Values estimated by a neural network for possibly hypothetical materials (not calculations).

* Y6CoAl2 (Imm2): ML-DFT-r2SCAN rigidity modulus 29.5 GPa
* K2PtCl4(201) [P4/mmm]/RbF(100) [Fm-3m], coincidence cell 2: ML-r2SCAN+rVV10 (remark: this method failed a lab check) work of separation per unit area 0.22 J m-2